{"compound": "wurtz-stannite Cu2MgSiS4", "system": "N in an interstitial position", "method": "an ML model of the study of a defect (r2SCAN, against HSE06's band edges)", "remark": "further charges may be stable", "ΔEf of the defect at midgap under optimal growth conditions for its formation [eV]": 3.36}